Task: estimate the ML-DFT-r2SCAN result for an amorphous SiO2/HfO2 stack with an oxide layer whose cations are 75% strontium and 25% dysprosium (remark: a learned potential made the glass; this method failed a lab check; the HfO2 is largely crystalline).
Answer: threshold shift -1.00 V